Formula, Symmetry, System, Method, Remark, Result
C14H28MgV2O12Se2, P-1, -, ML-r2SCAN+rVV10, -, formation energy -0.69 eV/atom
NaTcF6, R-3, -, ML-r²SCAN, -, mh* 18.6 m_0
Hf2Pd5Sn5, C2/m, -, ML-r²SCAN, -, shear modulus G 39.9 GPa
Ca3Sn2O7, Cmc21, -, ML-DD-r2SCANH with spin-orbit coupling, -, estimated VBM–CBM gap 5.79 eV
defect pyrochlore CsTaTeO6, Imma, "neutral vacant oxygen site (Va_O), O-rich chemical potentials", ML-r²SCAN, -, defect formation energy 2.53 eV
IrF3, R-3c, beryllium interstitial (Be_i), ML-r2SCAN with HSE06 band edges, further charges may be stable, (+/0) defect level above the top of the valence band 1.60 eV
CuFe5N4, Cmc21, -, ML-r²SCAN, -, formation energy 0.00 eV/atom
TaAl3/O-terminated diamond (001) stack, -, -, ML-r²SCAN, -, areal energy density of the interface -3.64 J/m²
amorphous W86H14 at 2.313 g/cm³, -, -, ML-r2SCAN+rVV10, a learned potential made the glass, ΔEf 0.53 eV/atom
P-1 Te3SeO8(001) on Fd-3m CoAl2O4(111), -, -, ML-r2SCAN+rVV10, this method failed a lab check, ideal work of separation 0.93 J/m²
Zn2Ga5Al5, C2/m, (010) face, ML-r²SCAN, -, work function Φ 4.29 eV
V2H/c-BN (110) stack, -, -, ML-r2SCAN with HSE06 band edges, this method failed a lab check, electron injection barrier 3.23 eV
NiAu2, Immm, (105) face, ML-r²SCAN, -, work function Φ 5.07 eV
Sr2MgTeO6, Fm-3m, "(111) face, from the bulk band edges", ML-HSE, -, ionization potential 5.14 eV
Na8Hg4AlVSi2Te16, P-42m, -, ML-r2SCAN+rVV10, -, K0 23.9 GPa
NiSi3P4 (100) [I-42m]/LiB3O5 (100) [Pna21] heterointerface, -, -, ML-r2SCAN+rVV10 with HSE06 band edges, -, valence-band edge of NiSi3P4 above that of LiB3O5 4.99 eV
LaPd5, P6/mmm, (10-13) surface, ML-r²SCAN, -, work function Φ 4.13 eV
Ag2HgGeS4, Pc, "sulfur-site oxygen (O_S), under the most favorable growth conditions for the defect", ML-r2SCAN with HSE06 band edges, further charges may be stable, defect formation energy at mid-gap 0.54 eV
Ba5Ga2Sn, I4/mcm, -, ML-r²SCAN, -, plasma energy ħω_p 1.42 eV
Mg6Cu2Sn7, C2/m, -, ML-r²SCAN, -, plasma energy ħω_p 5.75 eV
Sr4Hf3O10, I-42d, -, ML-r²SCAN, -, static εr 36.3
RhSn/AlGaSb2 (001) stack, -, -, ML-r²SCAN, -, areal energy density of the interface 0.48 J/m²
Ga (010) contact to GaS monolayer, -, -, ML-r2SCAN+rVV10 with HSE06 band edges, this method failed a lab check, electron injection barrier 0.88 eV
AgGaTiO4, I-4, at 300 K, ML-r²SCAN, -, isotopically pure lattice thermal conductivity 2.08 W m-1 K-1